# ML estimates for materials that may not exist

Crystal; Symmetry; System; Functional; Remark; Result
NdNaSi; I41md; (110) surface; ML-r²SCAN; -; surface energy 0.73 J/m2
TiGeTe6; C2/m, monoclinic; F on the Te site, growth conditions most conducive to defect formation; ML-r2SCAN+rVV10 with HSE06 band edges; further charges may be stable; formation energy with Fermi level in mid gap 1.39 eV
NaCu3O2; R-3m; (0001) surface; ML-r2SCAN+U; -; ionization energy 3.40 eV
MnNbVCdS4; Pm; (101) surface; ML-r²SCAN; -; surface energy 0.56 J/m2
Ca8Mg2Ga11Pd3; P2_1/m, monoclinic; -; ML-r²SCAN; -; shear modulus 32.0 GPa
two-layer CdPb2O2Cl2 slab; -; -; ML-r2SCAN+rVV10; this method failed a lab check; work of separation 0.358 J/m²
C7H4Ag2O6Se; P-1, triclinic; -; ML-HSE06; -; predicted band gap 3.31 eV
tetragonal magnesium antimonate (101)/cubic gallium arsenide (110) interface; -; -; ML-r2SCAN+rVV10 with HSE06 band edges; -; valence offset (film less substrate) -2.86 eV
strontium yttrium oxide; P2_1/m, monoclinic; migration of the O vacancy, ion charge: -2, path: the easiest; ML-r2SCAN on a learned potential's paths; -; migration barrier 0.83 eV
amorphous B61Ca18Si16Mo5 oxide; -; -; ML-r²SCAN; a learned potential made the glass; static dielectric constant 5.92
AgNbO3/LaScO3 on KTa0.75Sb0.25O3(001); -; -; an ML model of a dielectric-dependent hybrid + SOC; this method failed a lab check; hole barrier from the first layer into the second 0.80 eV
ScZn/boron phosphide (001) Schottky junction; -; -; ML-r²SCAN; -; interface energy 0.19 J/m²
CdMo on amorphous Al2O3 with 4.5 O/nm² between them; -; -; ML-r²SCAN; "a learned potential made the glass; this method failed a lab check"; effective work function 4.71 eV
monolayer ZrSe2 on Cu(110); -; -; ML-r2SCAN+rVV10; -; unrelaxed work of separation 1.13 J/m²
Sc(0001) on NaCl(001) (rock salt structure); -; -; ML-r2SCAN+rVV10 with HSE06 band edges; -; electron barrier 1.24 eV
carbon; P6_3/mmc, hexagonal; Ru at infinite dilution; ML-r2SCAN+rVV10; -; heat of solution from its element 5.32 eV
NdH5C7SO7; Pnc2; -; ML-r2SCAN+rVV10; without LO-TO splitting; top optical phonon 3531 cm-1
1L WSSe (Se side down) on a molybdenum (111) electrode; -; -; ML-r2SCAN+rVV10; -; unrelaxed work of separation 1.18 J/m²
P4/mmm TaRu(101) on I4mm BaSrTi2O6(100) [perovskite (110)], fit 3; -; -; ML-r2SCAN+rVV10; this method failed a lab check; work of separation 2.35 J/m²
a-SiO2/a-HfO2 interface with B–Sn oxide interlayer (cation ratio 50:50); -; -; ML-r²SCAN; "a learned potential made the glass; this method failed a lab check; the HfO2 is largely crystalline"; threshold shift -0.084 V
AsHF6; R3m, rhombohedral; -; ML-HSE06; -; predicted band gap 7.97 eV
Ra3In2O6; I4/mmm; (100) surface, from the bulk band edges; ML-HSE06; -; ionization energy 4.50 eV
non-crystalline aluminum-arsenic-selenium (29 at.% Al, 53 at.% As and 18 at.% Se); -; -; ML-r2SCAN with HSE06's shift; "a learned potential made the glass; this method failed a lab check"; predicted Tauc gap 1.72 eV
non-crystalline silicon-tellurium-selenium-sulfur (16 at.% Si, 22 at.% Te, 5 at.% Se and 57 at.% S); -; -; ML-HSE06; a learned potential made the glass; predicted gap without tail states 2.19 eV